Crystal  Space group  System  Method  Result
KSbTe2  P-3m1  (10-11) surface  ML-r2SCAN+rVV10  valence band maximum below the vacuum level 4.37 eV
rhombohedral Zn  R-3m  isolated Ga impurity  ML-r2SCAN+rVV10  solution enthalpy referenced to the pure solute element 0.24 eV